Machine-learning estimates, not calculations

estimated r2SCAN+rVV10 gives cubic Cu$_3$NbS$_4$(110) covered by cubic TmAu(100) (remark: this method failed a lab check: work of separation) an ideal work of separation of 2.01 J m⁻². estimated r2SCAN+rVV10 gives orthorhombic Bi$_2$SiO$_5$(100) covered by orthorhombic Y$_3$TaO$_7$(010) an ideal work of separation of 1.54 J m⁻². estimated r2SCAN+rVV10 gives cubic LiBr(100) covered by tetragonal Ba$_2$Nb$_5$O$_9$(001) (remark: this method failed a lab check: work of separation) an ideal work of separation of 0.69 J m⁻². estimated r2SCAN+rVV10 predicts that tetragonal HfO$_2$(001) covered by tetragonal CuAl$_2$(110) (remark: this method failed a lab check: work of separation) has an ideal work of separation of 1.31 J m⁻². estimated r2SCAN+rVV10 predicts that cubic RuS$_2$(100) covered by tetragonal Zr$_3$Si(100) (remark: this method failed a lab check: work of separation) has an ideal work of separation of 3.4 J m⁻². estimated r2SCAN+rVV10 predicts that tetragonal Bi$_2$O$_2$Se(103) covered by cubic CsCl(110) has an ideal work of separation of 0.43 J m⁻². estimated r2SCAN+rVV10 predicts that rhombohedral NaErS$_2$(0001) covered by bcc Na(110) (remark: this method failed a lab check: work of separation) has an ideal work of separation of 0.63 J m⁻². estimated r2SCAN+rVV10 predicts that orthorhombic CaNb$_2$O$_4$(010) covered by orthorhombic RbO(011) has an ideal work of separation of 1.25 J m⁻². estimated r2SCAN+rVV10 predicts that tetragonal BaNb$_4$O$_6$(100) covered by tetragonal Hf$_2$Ge(211) has an ideal work of separation of 2.83 J m⁻². estimated r2SCAN+rVV10 gives tetragonal MgSiAs$_2$(110) covered by orthorhombic Co$_2$Si(101) (remark: this method failed a lab check: work of separation) an ideal work of separation of 2.58 J m⁻². estimated r2SCAN+rVV10 gives grossite CaAl$_4$O$_7$(100) covered by orthorhombic RuAs$_2$(010) an ideal work of separation of 0.79 J m⁻². estimated r2SCAN+rVV10 gives cubic CaO(100) covered by half-Heusler ThNiSn(110) an ideal work of separation of 1.08 J m⁻². estimated r2SCAN+rVV10 predicts that hexagonal PdTe(0001) covered by cubic Ni$_3$Ge(111) has an ideal work of separation of 2.44 J m⁻². estimated r2SCAN+rVV10 predicts that cubic AlAs(110) covered by hexagonal PtSb(10-10) (remark: this method failed a lab check: work of separation) has an ideal work of separation of 1.35 J m⁻². estimated r2SCAN+rVV10 gives monoclinic YTaO$_4$(001) covered by tetragonal RbAgO(110) an ideal work of separation of 0.52 J m⁻². estimated r2SCAN+rVV10 predicts that orthorhombic Ru$_2$Si(100) covered by hexagonal ScB$_2$(0001) has an ideal work of separation of 5.75 J m⁻². estimated r2SCAN+rVV10 gives cubic YMg(110) covered by C15 LuIr$_2$(111) an ideal work of separation of 3.95 J m⁻². estimated r2SCAN+rVV10 gives cubic SrPd$_2$(111) covered by cubic RuAl(111) an ideal work of separation of 2.59 J m⁻². estimated r2SCAN+rVV10 gives hexagonal NbN(10-11) covered by rhombohedral NiS(11-20) an ideal work of separation of 2.8 J m⁻². estimated r2SCAN+rVV10 predicts that hexagonal Na$_3$P(0001) covered by tetragonal NbAs(001) (remark: this method failed a lab check: work of separation) has an ideal work of separation of 1.25 J m⁻². estimated r2SCAN+rVV10 gives rhombohedral AgScO$_2$(01-12) covered by tetragonal MnIr(112) (remark: this method failed a lab check: work of separation) an ideal work of separation of 1.84 J m⁻². estimated r2SCAN+rVV10 gives tetragonal Ta$_3$B$_2$(110) covered by tetragonal Zr$_2$Si(101) an ideal work of separation of 4.6 J m⁻². estimated r2SCAN+rVV10 gives Pnma Cr3C(010) on P312 SrGeTeO6(11-20) (remark: this method failed a lab check: work of separation) an ideal work of separation of 3.98 J m⁻². estimated r2SCAN+rVV10 predicts that Fm-3m Th(100) on Pnma CaSnO3(010) (remark: this method failed a lab check: work of separation) has an ideal work of separation of 4.66 J m⁻². estimated r2SCAN+rVV10 predicts that perovskite PrScO$_3$(001) covered by cubic BaSnO$_3$(110) has an ideal work of separation of 3 J m⁻². estimated r2SCAN+rVV10 predicts that tetragonal TiAl(001) covered by cubic YSb(100) has an ideal work of separation of 2.45 J m⁻². estimated r2SCAN+rVV10 gives orthorhombic Nb$_3$B$_4$(001) covered by tetragonal MoO$_2$(101) an ideal work of separation of 3.54 J m⁻². estimated r2SCAN+rVV10 predicts that cubic AcH$_2$(110) covered by fcc Ac(110) has an ideal work of separation of 1.72 J m⁻². estimated r2SCAN+rVV10 predicts that Fm-3m Ir(111) on I41/amd LuVO4(100) (remark: this method failed a lab check: work of separation) has an ideal work of separation of 1 J m⁻². estimated r2SCAN+rVV10 predicts that tetragonal CuInSe$_2$(103) covered by tetragonal Ba$_2$CaWO$_6$(101) has an ideal work of separation of 1.15 J m⁻². estimated r2SCAN+rVV10 gives 1:2 ordered perovskite Ba$_3$MgNb$_2$O$_9$(11-20) covered by tetragonal InGaAs$_2$(100) [zincblende (110)] an ideal work of separation of 0.99 J m⁻². estimated r2SCAN+rVV10 predicts that cubic V$_3$Sn(111) covered by α-MoGe$_2$(001) has an ideal work of separation of 4.26 J m⁻².